A fitted model's guesses for materials that may not exist:

ML-r2SCAN+rVV10 run on amorphous Ta47Ca32Ge21 oxide (remark: a learned potential made the glass) finished: modulus of elasticity = 80 GPa
ML-r2SCAN+rVV10 run on amorphous Ti oxynitride with 18% N (remark: a learned potential made the glass) finished: modulus of elasticity = 146 GPa